{"formula": "NbN (100) [Fm-3m]/SrTiO3 (110) [Pm-3m]", "xc": "ML-r²SCAN+rVV10 with HSE06 band edges", "remark": "this method failed a lab check", "ΦBn [eV]": 0.11}
{"formula": "ZrN (100) [Fm-3m]/Ba3GeO (010) [Pnma]", "xc": "ML-r²SCAN+rVV10 with HSE06 band edges", "remark": "this method failed a lab check", "ΦBn [eV]": 0.33}
{"formula": "MoSi2 (110) [I4/mmm]/AlGa3N4 (010) [Cm] [wurtzite (11-20)]", "xc": "ML-r²SCAN+rVV10 with HSE06 band edges", "remark": "this method failed a lab check", "ΦBn [eV]": 1.24}
{"formula": "Al (100) [Fm-3m]/Ca3VN3 (010) [Cmcm]", "xc": "ML-r²SCAN+rVV10 with HSE06 band edges", "remark": "this method failed a lab check", "ΦBn [eV]": 0.71}
{"formula": "Pmmn Cu3Sn(021) on R-3 In6WO12(11-20)", "xc": "ML-r²SCAN+rVV10 with HSE06 band edges", "remark": "this method failed a lab check", "ΦBn [eV]": 0.75}
{"formula": "HoHg (110) [Pm-3m]/PtF4 (010) [Fdd2]", "xc": "ML-r²SCAN+rVV10 with HSE06 band edges", "remark": "this method failed a lab check; 4f levels left out", "ΦBn [eV]": 1.08}
{"formula": "PrH2 (111) [Fm-3m]/Ba3SiO5 (110) [I4/mcm], lattice match 2", "xc": "ML-r²SCAN+rVV10 with HSE06 band edges", "remark": "this method failed a lab check; 4f levels left out", "ΦBn [eV]": 1.42}
{"formula": "I4/mcm TiSb2(112) on P63/m Si3N4(10-10)", "xc": "ML-r²SCAN+rVV10 with HSE06 band edges", "remark": "this method failed a lab check", "ΦBn [eV]": 3.66}